hexagonal Ca$_{14}$NiBi [P$\bar{6}$m2, no. 187]
functional: ML-r²SCAN
G-modulus: 10 GPa

tetragonal Fe$_{5}$GaSi$_{2}$ [I4/mmm, no. 139]
functional: ML-r2SCAN, quasi-harmonic to first order
mean linear thermal expansion coefficient at 300 K from r2SCAN: 11 ×10⁻⁶ K⁻¹

(01$\bar{1}$8) rhombohedral ScBe$_{3}$N$_{4}$ surface [R$\bar{3}$m, no. 166]
functional: ML-r²SCAN
surface energy σ: 0.8 J/m²

monoclinic Cu$_{8}$Mo$_{3}$SO$_{19}$Cl [Pm, no. 6]
functional: ML-HSE
estimated band gap: 1.5 eV

Zn$_{0.44}$In$_{0.29}$Ga$_{0.2}$Al$_{0.07}$O$_{1.28}$ glass
functional: ML-r2SCAN+rVV10
remark: a learned potential made the glass
Young's modulus: 101 GPa

NbIr on AlN(000-1)
functional: ML-r2SCAN with HSE06 band edges
remark: this method failed a lab check
Schottky barrier height for electrons: 2.2 eV

O solute in Ag at 600 K
functional: ML-r²SCAN
Gibbs energy of GB segregation: -0.4 eV

Mn4Bi4IrRuPt8 [R3m, No. 160]
functional: ML-r²SCAN
formation energy from the elements: -0.3 eV/atom